Properties predicted by machine learning for possibly hypothetical materials (not first-principles results):

compound, space group, case, theory, surface energy γ [J/m2]
ZrFeSi, "Pnma, orthorhombic", (101)-oriented surface, ML-DFT-r2SCAN, 2.2
SiGe₂BiTe₃Os, "P1̄, triclinic", (101)-oriented surface, ML-r²SCAN+rVV10, 0.6